Values estimated by a neural network for real and hypothetical materials (not simulated directly)

Crystal	Theory	Remark	Result
crystalline Re electrode on HfO2, with 7 O/nm² at the interface	ML-r²SCAN	a learned potential made the glass; this method failed a lab check	effective work function 4.95 eV
a-SiO2/a-HfO2 heterostructure with a ternary oxide interlayer of 75 cation% Sn and 25 cation% Ta	ML-r²SCAN	a learned potential made the glass; this method failed a lab check; the HfO2 is largely crystalline	threshold shift -0.092 V
InAlP2(001)–Ta2Se interface	ML-r²SCAN	-	interface energy 0.17 J/m²
cubic SiGe(110)/cubic Ge(110) interface, coincidence cell 2	ML-r2SCAN+rVV10 with HSE06 band edges	-	valence offset (film less substrate) -0.29 eV